TiO₂ (112) (I4₁/amd) with an orthorhombic GeSe (100) overlayer
functional: ML-r2SCAN+rVV10 with HSE06 band edges
valence band offset of GeSe with respect to TiO₂: 3.18 eV